To the reader: each result here is what a machine-learned model estimates the named functional would give, not a calculation or measurement. Some random noise has been added.

For the 1NN complex of one Ni atom in an interstitial position with O at a site normally held by Ge in germanium, the binding energy (drop in energy from two distant neutral defects to one neutral pair) expected from estimated HSE06 is 1.3 eV.
We consider a defect pair in germanium with the Ca-on-Ge substitution next to Ca on a host lattice site, for which the estimated HSE06 binding energy (separated minus paired, all defects neutral) is about 2.3 eV.
Here the pair dissociation energy (energy needed to split the neutral pair into isolated neutral defects) for the 1NN complex of substitutional Hf on the Ge site with S on the Ge sublattice in Ge (Fd-3m) is given by estimated HSE06 as 2.2 eV.
The binding energy (cost of moving the two defects far apart, all species neutral) that estimated HSE06 assigns to the first-neighbour pair formed by Co on the Si sublattice and one S atom in place of a host Si atom in SiGe is about 1.5 eV.
Q: What is the estimated HSE06 total cluster binding energy for a vacancy with two Al and two Se on neighbouring lattice sites in silicon (remark: all defects neutral)? A: 7.1 eV.
Note that the estimated HSE06 binding energy (drop in energy from two distant neutral defects to one neutral pair) for a single Hf interstitial and interstitial vanadium on neighbouring sites in SiGe, ordered as zinc blende (the real alloy is random) is 1.46 eV.
The estimated HSE06 binding energy (energy released when two neutral defects form a neutral pair) for a defect pair in Ge (Fd-3m) with an extra N atom between lattice sites next to interstitial Mn is 2.6 eV.
The table lists the estimated HSE06 binding energy of the added interstitial for the S_i defect added to a single B3V defect in silicon (remark: all defects neutral) as 5.64 eV.
